Surrogate-model predictions for possibly hypothetical materials:

monolayer PtS2 on TaN(100); ML-r2SCAN+rVV10 with HSE06 band edges (remark: this method failed a lab check); ΦBn: 1.13 eV
HfSbN3 in R3c; ML-DFT (r2SCAN); high-frequency dielectric constant ε∞ (r2SCAN): 8.2
crystalline MoPbC2/a-HfO2 interface, interfacial oxygen 7 nm⁻²; ML-DFT (r2SCAN) (remark: a learned potential made the glass); work of separation with slabs frozen at the interface geometry: 2.46 J/m2
amorphous SiO2/HfO2 with an oxide layer of 75% Sn and 25% Ta; ML-DFT (r2SCAN) (remark: a learned potential made the glass; this method failed a lab check; the HfO2 is largely crystalline); Vt shift: -0.092 V
amorphous Si0.8B0.2O1.63N0.18 on SiGe; ML-r2SCAN with hybrid band edges (remark: a learned potential made the glass; this method failed a lab check); conduction-edge offset (barrier for electrons): 3.64 eV
Ir (001)/Al2SiO5 (001); ML-r2SCAN+rVV10 with HSE06 band edges; ΦBn: 4.08 eV
InBi/diamond (111) metal-semiconductor junction; ML-DFT (r2SCAN); interface energy per unit area: 3.74 J/m2
amorphous As26Sb17Te57; ML-r2SCAN with HSE06's shift (remark: a learned potential made the glass; this method failed a lab check); predicted Tauc bandgap Eg: 0.65 eV
crystalline NbTiN2/a-HfO2 interface; ML-DFT (r2SCAN) (remark: a learned potential made the glass; this method failed a lab check); eWF: 3.67 eV
KTa0.75Nb0.25O3–BiGaO3 heterointerface grown on SrTiO3(001); an ML model of a dielectric-dependent hybrid with spin–orbit coupling (remark: this method failed a lab check); conduction-band edge of the second layer above that of the first layer: 0.66 eV
thallium technetium palladium fluoride (Tl6TcPd2F18) in Cm, fluorine vacancy (V(F)), growth conditions most conducive to defect formation; ML-r2SCAN with HSE06 band edges (remark: further charges may be stable); defect formation energy E^f for a mid-gap Fermi level: 0.60 eV
Se0.85Sb0.12As0.03 glass; ML-DFT (r2SCAN) (remark: a learned potential made the glass); static dielectric constant ε0: 12.6
Y3VO6 in Ia-3; ML-HSE06, on the structure from r2SCAN+U; electronic part of the relative permittivity (εel): 3.84
indium platinum silicide (In15PtSi16) in C2; ML-r2SCAN, quasi-harmonic to first order; r2SCAN-calculated average linear thermal expansivity at T = 300 K: 7.2 10⁻⁶/K
vanadium palladium germanide (VPdGe) in Pnma; ML-DFT (r2SCAN); bulk elastic modulus: 141 GPa
strontium lead sulfide (Sr7PbS8) in P4/mmm, interstitial hydrogen atom (H(i)); ML-r2SCAN+rVV10 with HSE06 band edges (remark: further charges may be stable); (+/0) charge transition level above the VBM: 1.59 eV
SrCaSnRuO6 in C2; ML-DFT (r2SCAN); bulk elastic modulus: 155 GPa
silicon yttrium lanthanum oxynitride glass (Si0.72Y0.24La0.04O1.175N0.457); ML-DFT (r2SCAN) (remark: a learned potential made the glass); formation energy: -2.58 eV/atom
cesium vanadium oxide (Cs3V5O14) in P31m; ML-DFT (r2SCAN); electron band mass: 2.8 m_e
312 MAX phase Zr3SnC2 (10-10) surface; an ML model of the study of adsorption in HSE06 (starting from r2SCAN's structures); Ead of H using HSE06: -0.35 eV
Ti4GaFeSb4Pd2 in P2_1; ML-hybrid DFT (HSE06); predicted bandgap: 0.00 eV
Al2SbP in P-6, S on Sb's site; ML-r2SCAN+rVV10 with HSE06 band edges (remark: further charges may be stable); (0/-) charge transition level above the VBM: 1.44 eV
HfWPd2 intermetallic in Cmmm; ML-DFT (r2SCAN); bulk elastic modulus: 213 GPa
Mg (10-11)/CdTe (100) junction, coincidence cell 2; ML-r2SCAN+rVV10 (remark: this method failed a lab check); work of interfacial separation: 0.92 J/m2
Ba3Al2Cu3P3Rh2S15 in P2_1/m; ML-r2SCAN+rVV10; mh: 2.53 m_e
Ag3In/AlP (001) metal-semiconductor junction; ML-DFT (r2SCAN); interface energy per unit area: 0.89 J/m2
Y(N3)Br2 in P2_1/m; ML-r2SCANh; static dielectric constant κ: 5.88
Pt (111) deposited on Cu2HgGeS4 (110); ML-r2SCAN+rVV10 with HSE06 band edges (remark: this method failed a lab check); ΦBn: 0.36 eV
In0.1875Ga0.8125As0.625Sb0.375–CdS heterointerface grown on GaSb(110); ML-HSE06 with spin–orbit coupling (remark: this method failed a lab check); conduction-band edge of the second layer above that of the first layer: 0.04 eV
a-B0.8Hf0.2O1.6 in contact with ML WSe2; ML-r2SCAN with hybrid band edges (remark: a learned potential made the glass; this method failed a lab check); conduction-edge offset (barrier for electrons): 2.30 eV
VNi2Ga/diamond (001) metal-semiconductor junction; ML-r2SCAN with HSE06 band edges (remark: this method failed a lab check); ΦBn: 4.12 eV
La3Zn4Ga2 intermetallic in C2/m; ML-DFT (r2SCAN); ρ(300 K): 97 μΩ-cm